# Surrogate-model predictions for known or invented materials

[ML-r²SCAN with HSE06 band edges] CuIn2PS2 (I-4m2), As on P's site (remark: further charges may be stable): (0/-1) CTL above the VBM = 1.26 eV
[ML-r2SCAN] Ba3CaLa2Ta2O12 (Cmm2) (remark: without LO-TO splitting): highest optical phonon frequency at Γ = 804 cm^-1
[ML-r2SCAN] cubic CuHf4Mg3(221) (Pm-3m): specific surface energy = 1.54 J m⁻²
[ML-r²SCAN+rVV10] Hf3BN5 (P21/c): bulk modulus K = 230 GPa
[ML-r2SCAN] amorphous SiO2/HfO2 stack with an oxide layer whose cations are 50% cerium and 50% promethium (remark: a learned potential made the glass; this method failed a lab check; the HfO2 is largely crystalline): threshold voltage shift = -0.506 V
[ML-r2SCAN] monoclinic Al4As4SZn (Cm): predicted band gap = 1.90 eV
[ML-HSE06] Ca2MgAs2 (Cmc21), Li on Ca's site (remark: further charges may be stable): (0/-1) CTL above the VBM = 0.04 eV
[ML-r²SCAN with HSE06 band edges] MnAlSi (I4mm), As on Si's site, in the growth that favours it most (remark: further charges may be stable): defect formation energy at mid-gap = 1.53 eV
[ML-r²SCAN+rVV10] Sr(111) deposited on Hf-terminated SrHfO3(101) (orthorhombic perovskite type) (remark: this method failed a lab check): interface separation energy = 1.29 J m⁻²
[ML-DD-r²SCANH with spin-orbit coupling] SiN2 (P-6m2): predicted band gap = 4.62 eV
[ML-r2SCAN] Nb3BN (Fddd), (012) surface: work function = 3.81 eV
[ML-r2SCAN] tetragonal Ca2InPt (P4/mmm) (remark: without LO-TO splitting): highest optical phonon frequency at Γ = 200 cm^-1